* Bi₂TeSeCl₂ in P3m1, #156: ML-r2SCAN+rVV10 mh 1.27 m_e
* LiLaNd₄Mg₅V₂ in P2/m, #10: ML-DFT-LDA G 20.6 GPa
* MgCoF₆ in P3̄1c, #163, (101̄0) facet, from the bulk band edges: ML-HSE06 hybrid DFT ionization energy 11.39 eV
* NaPb₂B₅O₁₀ in P2₁/m, #11: ML-r2SCAN meta-GGA G 25.3 GPa
* Zr₆FeCo in Amm2, #38: ML-r2SCAN meta-GGA (remark: without LO-TO splitting) highest phonon wavenumber at q = 0 (without LO–TO splitting) 225 1/cm
* platinum diphosphide in Pa3̄, #205, (221) facet, from the bulk band edges: ML-HSE06 hybrid DFT ionization energy 5.73 eV
* TiRh₃ contact to 4H-SiC(0001): ML-r2SCAN with HSE06 band edges (remark: this method failed a lab check) n-type Schottky barrier height 1.55 eV
* BaAgP in P6₃/mmc, #194, Baᵢ defect, in the growth limit that most favours this defect: ML-r2SCAN with HSE06 band edges (remark: further charges may be stable) defect formation energy with EF halfway between the VBM and CBM 4.82 eV
* amorphous Ge51Te38Se11: ML-r2SCAN+rVV10 (remark: a learned potential made the glass) dens. 5.38 g/cm³
* low-barium disilicate, Na_Ba defect: ML-r2SCAN with HSE06 band edges (remark: further charges may be stable) (1−/0) defect level above the top of the valence band 1.84 eV
* Al₀.₄₃₇₅In₀.₅₆₂₅P/In₀.₅Al₀.₅As₀.₅₆₂₅Sb₀.₄₃₇₅ interface, strained to GaAs (001): ML-HSE06 with spin–orbit coupling (remark: this method failed a lab check) valence band offset (In₀.₅₆₂₅Al₀.₄₃₇₅P relative to In₀.₅Al₀.₅As₀.₅₆₂₅Sb₀.₄₃₇₅) -1.24 eV
* SnSbPoSF in C2/m, #12: ML-HSE06+D3 estimated Eg 0.39 eV
* F-43m GaAs(110) on P21/c Pb2O3(100): ML-r2SCAN+rVV10 with HSE06 band edges valence band offset (GaAs relative to Pb₂O₃) 1.18 eV
* La₃Ag₃TiSe₈ in R3̄m, #166: ML-r2SCAN meta-GGA mh 0.59 m_e
* CaLa₃Zn₄ in P4/mmm, #123: ML-r2SCAN meta-GGA E_f -0.31 eV per atom
* Sr2GeAs2 in Pmc21: ML-r2SCAN meta-GGA estimated Eg 0.39 eV
* Ga₀.₀₆₂₅In₀.₉₃₇₅As/In₀.₁₈₇₅Ga₀.₈₁₂₅As₀.₂₅Sb₀.₇₅ interface, strained to GaSb (001): ML-HSE06 with spin–orbit coupling (remark: this method failed a lab check) conduction band offset (In₀.₁₈₇₅Ga₀.₈₁₂₅As₀.₂₅Sb₀.₇₅ relative to In₀.₉₃₇₅Ga₀.₀₆₂₅As) 0.55 eV
* vanadium(IV) oxide in P4₂/nmc, #137, oxygen vacancy migration, ion charge: -2, path: the easiest: ML-r2SCAN on a learned potential's paths activation barrier for hopping 0.37 eV
* monoclinic TaS₃(101̄)/orthorhombic KCuO₂(110): ML-r2SCAN+rVV10 with HSE06 band edges (remark: this method failed a lab check) n-type Schottky barrier height 1.47 eV
* elemental barium-I, (110) facet: an ML model of the study of adsorption in HSE06 (starting from r2SCAN's structures) HSE06 adsorption energy of NH₃ -0.56 eV
* In₅AlS₉ in P321, #150: ML-r2SCAN+rVV10 electron effective mass m* 0.236 m_e
* gallium orthoniobate in I4₁md, #109: ML-HSE06 hybrid DFT E_f -2.39 eV per atom
* amorphous Sb11As9Se71P9: ML-r2SCAN with HSE06's shift (remark: a learned potential made the glass; this method failed a lab check) estimated Tauc-plot optical bandgap 1.35 eV
* Sr9Ca6Cd5O20 in I-43m: ML-r2SCAN+rVV10 r2SCAN-BTE orientationally averaged lattice thermal conductivity at 300 K in the isotopically pure limit 4.2 W/m·K
* Hg2SiS4 in I-42m, at 300 K: ML-r2SCAN+rVV10 κL (isotopically pure) 0.69 W/m·K
* Y₂Au₂Ga₃ in C2/m, #12: ML-r2SCAN meta-GGA G 45.4 GPa
* ScB12 on GaN(0001): ML-r2SCAN meta-GGA interface energy E_int 0.36 J/m^2
* YSi₃N₅ in P2₁2₁2₁, #19, N_Si defect: ML-DD-RSH-CAM (remark: further charges may be stable) (1−/0) defect level above the top of the valence band 3.56 eV
* Ca₂Y₄Sn₃Te₈Se₄ in Pnma, #62, temperature: 300: ML-r2SCAN meta-GGA r2SCAN-BTE orientationally averaged lattice thermal conductivity at 300 K in the isotopically pure limit 0.65 W/m·K
* IrV₂O₆ in P4₂/mnm, #136: ML-r2SCAN meta-GGA incompressibility 276 GPa
* InGaBAs₃ in Imm2, #44, Ni_In defect: ML-DD-RSH-CAM (remark: further charges may be stable) (1−/0) defect level above the top of the valence band 0.12 eV
* Ba₂CdIrO₆ in Fm3̄m, #225, (221) facet: ML-r2SCAN meta-GGA ionization energy 4.38 eV